At the ML-r2SCAN level, Sr₂GeIrRh (C2/c, No. 15) shows a plasma frequency of 2.76 eV.
According to ML-r2SCAN, from the Fermi surface, Fe₂HfSi₂ (Pbcm, No. 57) has a mean plasma frequency of 1.56 eV.